Properties predicted by machine learning for known or invented materials (not simulated directly)

formula & space group & case & theory & remark & result \\
\hline
La4Sc3In4Ni8 & P-3m1 & - & ML-r2SCAN meta-GGA & - & formation energy -0.4 eV/atom \\
amorphous Si52Nb28B20 oxide & - & - & ML-r2SCAN+rVV10 & a learned potential made the glass & density 2.8 g/cm³ \\
RhCr3AlO12 & R-3 & Mg_Al defect & ML-r2SCAN with HSE06 band edges & further charges may be stable & transition level above valence band (+1/0) 0.3 eV \\
Hf2Se3(131) surface & C2/m & - & ML-r2SCAN+rVV10 & - & work function 3.9 eV \\